Estimates, from a fitted model

Columns: ML-estimated melting point [kelvin]; ML-estimated Debye temperature [K]; ML-estimated bulk modulus B [gigapascals]; ML-estimated thermal expansion coefficient [10⁻⁶/K]
Zn₂RbBr₃: 636, 138, 14.3, 33
Tb₂Ge₆B₁₃C₂: 1737, 539, 147, 7.6
Ni₄AlCe: 1493, 371, 141, 12
PdBa: 1215, 159, 36.1, 19
LiAlS2: 1498, 420, 50, 9
FeMg₂SiH₂O₆: 1313, 594, 99, 10
Hg₃Sb₂S₂: 645, 125, 30.6, 21
V₂Zn₂S₇: 1150, 280, 40.3, 11
La₂HoRb₆Br₁₅: 946, 138, 14.7, 32
DyCa₃: 1040, 194, 21.2, 20
AgBiAs₂Se₆: 799, 174, 35.6, 16
RbZn4Bi3O9: 1203, 254, 57, 12
PrP₂: 1720, 342, 74, 11
PbTi₀.₂₇Sn₀.₇₃O₃ (P4mm): 1431, 321, 105, 8
C₇H₇BCl₂O₄: 453, 264, 10.5, 29
BeCs₂Cl₄: 744, 150, 14.3, 38
Co5Si3: 1584, 522, 208, 12
Au₃Nb: 1535, 214, 176, 12
F: 78.0, 157, 4.01, 44
SnFeSe: 1105, 277, 68, 17
SmCeO₃: 2515, 369, 132, 10
P₆Pb₂O₁₇: 1025, 352, 49.2, 13
LaRb₂Br₅: 914, 146, 16.3, 33
La₄S₃Cl₆: 1341, 259, 52, 18